Machine-learning estimates for materials that may not exist:

We ran ML-r2SCAN+rVV10 on Ge13H13N5O6 in #2 and found that its mean electron effective mass is 1.69 m_e.

When In(IO3)2·H2O in #14 is calculated with ML-r²SCAN, the mean electron effective mass is 2.42 m_e.

We ran ML-r²SCAN on LiH3As2O7 in #12 and found that its mean electron effective mass is 0.55 m_e.

When K2Fe3F8 in P1 is calculated with ML-r²SCAN, the mean electron effective mass is 0.72 m_e.